# ML estimates for materials that may not exist (not first-principles results)

Crystal & Symmetry & Method & Im ε_inter at ħω = 3 eV \\
\hline
intermetallic La₄RuRh₂ & No. 12 & ML-r²SCAN & 17.4 \\
strontium calcium gold phosphide (Sr₂CaAuP) & No. 47 & ML-r²SCAN+rVV10 & 7.65 \\
rhodium copper germanide (Rh₈Cu₂Ge) & No. 12 & ML-r²SCAN & 15.0 \\
Ba9Sr3Sn12Pt4 & P-6m2 & ML-r²SCAN & 10.7 \\
Ba2 Ga1 Rh7 Sb1 Ti2 & No. 139 & ML-r²SCAN & 16.4 \\
ScPt2B2Os & I4/mmm & ML-r²SCAN & 17.5 \\
yttrium gallium silicide (Y₆Ga₅Si) & No. 65 & ML-r²SCAN & 14.7 \\
intermetallic SrPt₂GaAl & No. 119 & ML-r²SCAN & 7.26 \\
intermetallic ScMgHf & No. 129 & ML-r²SCAN & 10.8 \\
Y2Mg6Sc2Al3Cr3 & P-62m & ML-r²SCAN & 11.0 \\
LuTiCu4Ni2 & I41/amd & ML-r²SCAN & 15.4 \\
Hf3Ni7 & C2/m & ML-r²SCAN & 18.0 \\
Ca2As8Fe3Ga & C222 & ML-r²SCAN & 16.1 \\
copper magnesium chromium telluride (CuMgCrTe₃) & No. 11 & ML-r²SCAN+rVV10 & 11.7 \\
Zr3SnN2 & P63/mmc & ML-r²SCAN & 9.5 \\
Sr2PtAg & Amm2 & ML-r²SCAN & 8.1 \\
As6 Eu5 Si2 & No. 55 & ML-r²SCAN+rVV10 & 11.0 \\
nickel phosphide (Ni₃P₂) & No. 12 & ML-r²SCAN & 10.8 \\
intermetallic NaZrAu₂ & No. 164 & ML-r²SCAN+rVV10 & 9.0 \\
LaCuZn & Imm2 & ML-r²SCAN & 8.7 \\
Mg2Au2Sn & Immm & ML-r²SCAN & 8.8 \\
intermetallic Mg₂AlCo₂Cu₇ & No. 72 & ML-r²SCAN & 9.6 \\
calcium erbium silicide (CaEr₂Si₂) & No. 139 & ML-r²SCAN & 12.0 \\
intermetallic La₂NiGa₂ & No. 12 & ML-r²SCAN & 11.0 \\
intermetallic Pd₃Mg₂In₄ & No. 12 & ML-r²SCAN & 11.3 \\
zirconium manganese boride (Zr₂MnB₆) & No. 55 & ML-r²SCAN & 14.1 \\
Pt3 Si3 Sn2 Zr1 & No. 1 & ML-r²SCAN & 18.2 \\
titanium molybdenum carbide (Ti₅MoC₆) & No. 12 & ML-r²SCAN & 19.3 \\
intermetallic SmCuCd & No. 189 & ML-r²SCAN & 10.4 \\
intermetallic Ca₂Pt₂ZnIn₃ & No. 8 & ML-r²SCAN & 11.8 \\
Sc2SbN & P4/nmm & ML-r²SCAN & 13.0 \\
intermetallic NbRhNi₃ & No. 63 & ML-r²SCAN & 26.6 \\